At the ML-r²SCAN+rVV10 level, bilayer ScI3 (remark: this method failed a lab check) shows a separation energy per unit area of 0.188 J m⁻². At the ML-r²SCAN+rVV10 level, two-layer CoCr2O3Br2 (remark: this method failed a lab check) shows a separation energy per unit area of 0.281 J m⁻².